| formula | theory | remark | result |
|---|---|---|---|
| β-Ga2O3/β-Ga0.75Al1.25O3 heterojunction, strained to β-Ga2O3 (001) | an ML model of a dielectric-dependent hybrid + spin-orbit coupling | this method failed a lab check | valence band offset ΔEv (positive if lower in β-Al1.25Ga0.75O3) 0.19 eV |
| Sb(0001) on top of ZnWO4(010) (wolframite structure) | ML-r²SCAN+rVV10 | this method failed a lab check | work of separation (WoS) 0.35 J/m² |